Machine-learning estimates, not calculations

* molybdenite (MoS2) (space group P63/mmc, no. 194), defect pair of a Mo vacancy and substitutional Al on the Mo site (VMo–AlMo): ML-predicted HSE06 (remark: shallow levels aren't counted) (-/2-) double acceptor level above the valence band 0.48 eV
* 4H-CSi (space group P63mc, no. 186), defect pair of substitutional K on the C site and substitutional B on the Si site (KC–BSi): ML-estimated HSE06 (remark: shallow levels aren't counted) (0/-) acceptor level above the valence band 1.92 eV
* CaF2 (space group Fm-3m), Li on Ca's site next to Re on Ca's site: ML-estimated HSE06 (remark: shallow levels aren't counted) (3+/2+) triple donor level above the valence band 0.34 eV
* diamond cubic Si (space group Fd-3m, no. 227), Al-vacancy complex (VSi–AlSi): surrogate HSE06 (remark: shallow levels aren't counted) (+/0) donor level above the valence band 0.21 eV
* wurtzite AlN (space group P63mc), As on N's site next to a vacancy of Al: estimated HSE06 (remark: shallow levels aren't counted) (2+/+) double donor level above the valence band 1.46 eV
* monoclinic Ga2O3, defect pair of substitutional W on the Ga site and substitutional Sn on the Ga site (WGa–SnGa): surrogate HSE06 (remark: shallow levels aren't counted) (2+/+) double donor level above the valence band 3.23 eV
* GaInO4Zn (space group P2/m, no. 10), defect pair of the F interstitial and substitutional Si on the In site (F_i–Si_In), ordered arrangement of the alloy atoms: ML-estimated HSE06 (remark: shallow levels aren't counted) (+/0) donor level above the valence band 0.77 eV
* baddeleyite (O2Zr), defect pair of substitutional Ca on the Zr site and substitutional C on the Zr site (CaZr–CZr): estimated HSE06 (remark: shallow levels aren't counted) (2-/4-) transition level above the valence band 4.58 eV
* β-N4Si3 (space group P63/m, no. 176), defect pair of substitutional P on the N site and substitutional Hf on the Si site (PN–HfSi): ML-estimated HSE06 (remark: shallow levels aren't counted) (+/0) donor level above the valence band 1.24 eV
* cubic diamond (C), defect pair of the F interstitial and substitutional Zn (F_i–Zn_C): ML-predicted HSE06 (remark: shallow levels aren't counted) (-/2-) double acceptor level above the valence band 3.51 eV
* α-Al2O3 (space group R-3c), Sb on Al's site next to interstitial O: ML-estimated HSE06 (remark: shallow levels aren't counted) (2+/0) transition level above the valence band 2.92 eV
* α-quartz O2Si (space group P3221, no. 154), defect pair of the Li interstitial and substitutional Y on the Si site (Li_i–Y_Si): ML-predicted HSE06 (remark: shallow levels aren't counted) (2+/+) double donor level above the valence band 0.17 eV
* rutile O2Ti (space group P42/mnm, no. 136), defect pair of the C interstitial and substitutional Na on the Ti site (C_i–Na_Ti): estimated HSE06 (remark: shallow levels aren't counted) (+/-) transition level above the valence band 2.42 eV
* h-BN (space group P63/mmc, no. 194), defect pair of the H interstitial and the F interstitial (H_i–F_i): ML-predicted HSE06 (remark: shallow levels aren't counted) (0/2-) transition level above the valence band 4.6 eV
* Si2N2O (space group Cmc21), Hf on Si's site next to Mg on Si's site: ML-predicted HSE06 (remark: shallow levels aren't counted) (+/0) donor level above the valence band 0.29 eV
* wurtzite GaN (space group P63mc), Mn on Ga's site next to interstitial Mn: ML-HSE06 (remark: shallow levels aren't counted) (0/-) acceptor level above the valence band 2.85 eV
* α-quartz GeO2, defect pair of the Na interstitial and substitutional Be on the Ge site (Na_i–Be_Ge): surrogate HSE06 (remark: shallow levels aren't counted) (+/0) donor level above the valence band 1.52 eV
* wurtzite OZn (space group P63mc, no. 186), defect pair of the H interstitial and the Co interstitial (H_i–Co_i): surrogate HSE06 (remark: shallow levels aren't counted) (2+/0) transition level above the valence band 2.53 eV
* zincblende InP (space group F-43m, no. 216), defect pair of a P interstitial and substitutional C on the P site (P_i–C_P): surrogate HSE06 (remark: shallow levels aren't counted) (2+/0) transition level above the valence band 0.68 eV
* monoclinic HfO2, defect pair of an O interstitial and substitutional Mg on the Hf site (O_i–Mg_Hf): surrogate HSE06 (remark: shallow levels aren't counted) (0/2-) transition level above the valence band 1.73 eV
* cubic O3Sc2, defect pair of the Li interstitial and substitutional Ga on the O site (Li_i–Ga_O): estimated HSE06 (remark: shallow levels aren't counted) (0/-) acceptor level above the valence band 4.34 eV
* zincblende GaP, defect pair of substitutional O on the P site and substitutional Ge on the Ga site (OP–GeGa): ML-predicted HSE06 (remark: shallow levels aren't counted) (2+/0) transition level above the valence band 0.62 eV
* zincblende SZn (space group F-43m, no. 216), defect pair of substitutional Si on the Zn site and substitutional Cu on the Zn site (SiZn–CuZn): estimated HSE06 (remark: shallow levels aren't counted) (+/-) transition level above the valence band 2.83 eV
* diamond-cubic Ge (space group Fd-3m), vacancy of Ge next to interstitial Co: ML-HSE06 (remark: shallow levels aren't counted) (-/2-) double acceptor level above the valence band 0.44 eV